* SiGeP (space group P21/m): ML-HSE06 hybrid DFT predicted E_gap 0.78 eV
* Al3Sc(111) on matlockite-structured LaOBr(001): ML-r2SCAN+rVV10 (remark: this method failed a lab check) work of separation 0.27 J/m²
* Au2IrSc8 (space group #12): ML-r2SCAN meta-GGA bulk modulus K 89 GPa
* Ni2SiO4 (space group Fd-3m), at 300 K: ML-r2SCAN+U lattice thermal conductivity without isotope scattering 32.2 W/m·K
* interface between crystalline Nb3Au and Al2O3: ML-r2SCAN meta-GGA (remark: a learned potential made the glass) unrelaxed work of separation 2.66 J/m²
* RuRe5B2 (space group #38): ML-r2SCAN meta-GGA unscreened plasma frequency 4.51 eV
* glassy Si0.7Al0.3O1.06N0.52: ML-HSE06 hybrid DFT (remark: a learned potential made the glass) predicted band gap (tail states included) 4.67 eV
* glassy Zr56B30Si14: ML-r2SCAN meta-GGA (remark: a learned potential made the glass) volumetric mass density 5.79 g/cc
* Fe3GePo2 (space group #194): ML-r2SCAN meta-GGA intrinsic resistivity at 300 K 58 micro-ohm cm
* ZrTe2–ZrNCl monolayer interface: ML-r2SCAN+rVV10 unrelaxed work of separation W_sep 0.21 J/m²
* glassy Al0.92Zr0.08O1.12N0.28: ML-r2SCAN with HSE06's shift (remark: a learned potential made the glass; this method failed a lab check) predicted Tauc gap energy ET 4.63 eV
* Ga2MnRuBa (space group #123): ML-r2SCAN meta-GGA formation energy from the elements -0.32 eV atom⁻¹